Learned estimates of DFT results for known or invented materials

- In₀.₈₇₅Al₀.₁₂₅As₀.₈₁₂₅P₀.₁₈₇₅/In₀.₅Ga₀.₅As₀.₅Sb₀.₅ heterojunction, pseudomorphic on GaSb(110): ML-HSE06+SOC (remark: this method failed a lab check) Ev(In₀.₈₇₅Al₀.₁₂₅As₀.₈₁₂₅P₀.₁₈₇₅) - Ev(In₀.₅Ga₀.₅As₀.₅Sb₀.₅) -0.42 eV
- In₀.₆₂₅Ga₀.₃₇₅As₀.₉₃₇₅Sb₀.₀₆₂₅/Hg₀.₁₂₅Cd₀.₈₇₅S₀.₄₃₇₅Se₀.₅₆₂₅ heterojunction, pseudomorphic on InP(001): ML-HSE06+SOC (remark: this method failed a lab check) Ev(In₀.₆₂₅Ga₀.₃₇₅As₀.₉₃₇₅Sb₀.₀₆₂₅) - Ev(Hg₀.₁₂₅Cd₀.₈₇₅S₀.₄₃₇₅Se₀.₅₆₂₅) 0.95 eV